ML-DFT (r2SCAN) gives ordered Hf1.5Ti2.5Zn2Ga3Ag (C2/m, monoclinic) a stiffness matrix element C11 of 217 GPa. ML-DFT (r2SCAN) predicts that NaHSi2O5 (Pnma, orthorhombic) has a stiffness matrix element C11 of 105 GPa. ML-DFT (r2SCAN) gives AuNi2CuSc2LaC2 (P4/mmm, tetragonal) a stiffness matrix element C11 of 245 GPa. ML-r²SCAN+rVV10 predicts that ordered MgAl0.5In1.5Te4 (Pnma, orthorhombic) has a stiffness matrix element C11 of 46 GPa. ML-DFT (r2SCAN) predicts that Pb2MgO7Se2ClF (P21, monoclinic) has a stiffness matrix element C11 of 81 GPa. ML-DFT (r2SCAN) gives Al5Ti2Sc (I4/mmm, tetragonal) a stiffness matrix element C11 of 190 GPa. ML-DFT (r2SCAN) gives Ni4Cu3CoNd2 (P-4m2, tetragonal) a stiffness matrix element C11 of 181 GPa. ML-r²SCAN+rVV10 gives C12H16CaN12O16Rb2 (C2/m) a stiffness matrix element C11 of 59 GPa.